Machine-learning estimates, not calculations

When Zr-vacancy-assisted migration of Zr-site Mn in tetragonal ZrO<sub>2</sub> (singly negative) is calculated with ML-predicted DFT-r2SCAN, the migration barrier is 3.26 eV.
When diffusion of interstitial Fe in 4H-SiC (singly positive) is calculated with ML-predicted DFT-HSE06, the migration barrier is 2.45 eV.